Machine-learning estimates for materials that may not exist (not calculations):

Task: estimate the ML-DFT (r2SCAN) result for ZrMgSiO5 [Cc].
Answer: low-frequency dielectric constant 15.3

Q: What does an ML model of the study of a defect (r2SCAN, against HSE06's band edges) give for Al-site Pt in AlInP2 [P-4m2] (remark: further charges may be stable)?
A: The E_form (mid-gap Fermi level, growth conditions favoring the defect) is 2.59 eV.

Task: estimate the ML-DFT (r2SCAN) result for Cu2Zn2Pt3 [R-3m].
Answer: estimated bandgap 0.00 eV

Task: estimate the ML-DFT (r2SCAN) result for the (Ni_Co + Co_Ni) defect complex in NiCo [R-3m] (charge: 0).
Answer: formation energy of a close antisite pair 0.05 eV

Task: estimate the ML-r2SCAN+rVV10 result for bilayer TaNiTe5 (remark: this method failed a lab check).
Answer: interlayer separation energy 0.347 J m-2

Task: estimate the ML-DFT (r2SCAN) result for AlBa6Ge3AsO15 [C2].
Answer: effective mass of holes 8.7 mₑ

Q: What does ML-r2SCAN+rVV10 give for GeN2 [Pnma] (at 300 kelvin)?
A: The κ_L (isotopically pure) is 80 W m-1 K-1.

Q: What does ML-DFT (r2SCAN) give for PtAgGeO4 [Imma]?
A: The estimated bandgap is 0.09 eV.

Task: estimate the ML-DFT (r2SCAN) result for SnTiO4 [P2/c].
Answer: average lattice thermal conductivity κ_L at room temperature without isotope scattering (Boltzmann transport equation, r2SCAN) 10.6 W m-1 K-1

Q: What does ML-r2SCAN+rVV10 give for Fe(110) deposited on LaPO4(010) (remark: this method failed a lab check)?
A: The work of separation (WoS) is 0.83 J m-2.

Task: estimate the ML-r2SCAN+rVV10 result for non-crystalline In23.2La8.5W5.2O63.1 (remark: a learned potential made the glass).
Answer: formation energy per atom -2.33 eV/atom

Q: What does ML-r2SCAN+U and HSE06 give for Mn24Si8O32ClF15 [P1]?
A: The ion-clamped dielectric constant is 2.92.

Task: estimate the ML-r2SCAN+rVV10 with HSE06 band edges result for monolayer MoSSe (Se side down)/Td-MoTe2 (remark: this method failed a lab check).
Answer: φ_Bn 1.07 eV

Task: estimate the ML-hybrid DFT (HSE06) result for AlB2P3 [Imm2].
Answer: estimated bandgap 1.27 eV

Q: What does ML-hybrid DFT (HSE06) give for MgBaNaKI6 [Pm]?
A: The estimated bandgap is 4.27 eV.

Task: estimate the ML-r2SCAN with HSE06 band edges result for the MoNi3/c-BN(110) metal-semiconductor junction (remark: this method failed a lab check).
Answer: φ_Bn 3.02 eV

Q: What does ML-DFT (LDA) give for magnesium gallate [Fd-3m]?
A: The estimated bandgap is 3.46 eV.

Q: What does ML-r2SCAN+rVV10 give for Al2Sb2Te3O3 [Pbca]?
A: The low-frequency dielectric constant is 22.0.

Task: estimate the ML-DFT (r2SCAN) result for a neutral vacant Rh site in Cs6SiAg3IrRh [C2] (Rh-rich conditions).
Answer: formation energy E_f 0.70 eV

Q: What does ML-DFT (r2SCAN) give for PdNi5CuAl5 [Pm]?
A: The E_form is -0.54 eV/atom.

Task: estimate the ML-r2SCAN+rVV10 result for Bi2Sn2Se5 [P21/m].
Answer: effective mass of holes 0.46 mₑ

Q: What does ML-DFT (r2SCAN) give for a neutral vacant O site in GaY3O6 [P1] (O-rich conditions)?
A: The formation energy E_f is 5.09 eV.

Q: What does ML-DFT (r2SCAN) give for the (10-10) surface plane of MoYC2 [P63/mmc]?
A: The surface energy σ is 1.75 J m-2.

Task: estimate the ML-DFT (r2SCAN) result for the TiGa3/O-terminated diamond(111) metal-semiconductor junction.
Answer: interfacial energy γ -5.00 J m-2

Task: estimate the ML-r2SCAN with HSE06 band edges result for PdGa on ZnO(0001) (remark: this method failed a lab check).
Answer: φ_Bn 0.14 eV

Task: estimate the ML-r2SCAN with hybrid band edges result for Hf0.9Al0.1O1.19Sb0.51 on a Ge substrate (remark: a learned potential made the glass; this method failed a lab check).
Answer: conduction band offset (Hf0.9Al0.1O1.19Sb0.51 relative to Ge) 1.75 eV

Task: estimate the ML-DFT (r2SCAN) result for MoW2N3 [P4/mmm].
Answer: estimated bandgap 0.00 eV

Q: What does ML-r2SCAN+rVV10 with HSE06 band edges give for a film of Au(111) (Fm-3m) on CdBr2(0001) (P63mc) [4H polytype] (remark: this method failed a lab check)?
A: The φ_Bn is 0.68 eV.

Task: estimate the ML-hybrid DFT (HSE06) result for non-crystalline antimony-tellurium (31 at.% Sb and 69 at.% Te) (remark: a learned potential made the glass).
Answer: estimated E_g excluding tail states 1.12 eV

Q: What does ML-r2SCAN with HSE06 band edges give for an interstitial H atom in barium yttrium oxide [Pnma] (at the allowed chemical potentials that minimize its formation energy) (remark: further charges may be stable)?
A: The formation energy with the Fermi level at midgap is 0.59 eV.

Task: estimate the ML-r2SCAN+rVV10 result for Al2GeSe5 [P-3m1].
Answer: E_form -0.62 eV/atom

Task: estimate the ML-r2SCAN+rVV10 result for a neutral Te vacancy in Si2Sn2Te3Se3 [Pna21] (Te-rich).
Answer: formation energy E_f 1.55 eV